Gd$_{2}$NBr$_{3}$ [P$\bar{1}$] | ML-r2SCAN+rVV10 | hole mass: 3.4 m_e
Sr$_{7}$CaCd$_{2}$Ge$_{6}$P$_{12}$O$_{52}$ [Cm] | ML-r²SCAN | hole mass: 9.5 m_e